Machine-learning estimates, not calculations

| formula | system | method | remark | transition level above valence band (+3/+1) [eV] |
|---|---|---|---|---|
| hexagonal GaN | complex of substitutional Br on the N sublattice and substitutional Sn on the Ga sublattice | ML-estimated HSE06 | shallow levels aren't counted | 2.16 |